Approximate values from a learned model for materials that may not exist (not simulated directly).

When Gd2Zn2O5 (No. 10) is calculated with ML-r2SCAN, the magnetisation is 0.001 T. When RbNaRhS4 (No. 15) is calculated with ML-r2SCAN, the electron mass (along c) is 1.60 m_e.